The following values are all machine-learning estimates of the named functional's results, rather than calculations or measurements. Some random noise has been added.

The value we adopt for the ML-HSE06 binding energy of the complex for neutral pair from neutral constituents (isolated defects minus complex) of Co on Si's site next to Sb on Si's site in zinc-blende SiGe (F-43m, an ordered alloy) is 1.60 eV.
With ML-r2SCAN, the bulk-to-interface segregation energy for P on the Si sublattice at the boundary between Si(110) and a film of ZrB12 (relaxed from COD 8100741) (remark: an idealized interface) is about -0.7 eV.
The ML-r2SCAN number for the film-substrate work of separation (including relaxation, with the impurity remaining on the surface where it is more stable) of Pd(111) deposited over 8.1e14 atoms/cm² of B on baddeleyite-structured ZrO2(111) (remark: not checked against measurements) is about 1.0 J/m2.
The ML-r2SCAN value of the interface segregation energy (lowest-energy interface site minus semiconductor bulk site) for the Nb3Ge/Si(111) heterointerface hosting As substituting for Si (remark: an idealized interface) is -0.62 eV.
We consider the FeGe/Ge(001) heterointerface hosting an extra Au atom between lattice sites (remark: an idealized interface), for which the ML-r2SCAN segregation energy is -2.3 eV.
The binding energy E_b for neutral defects (positive if bound) that ML-HSE06 assigns to the Sr_Si–Sr_Si center in diamond cubic silicon (Fd-3m) is about 2.1 eV.
The ML-HSE06 functional places the binding energy for neutral pair from neutral constituents (energy released on pairing) for a bismuth–sulfur defect pair (Bi_O–S_O) in rutile titania at 1.9 eV.
With ML-HSE06, the pairing energy for neutral pair from neutral constituents (> 0 is attractive) for Zr on Ge's site next to interstitial Au in diamond-cubic Ge (Fd-3m) is 2.43 eV.
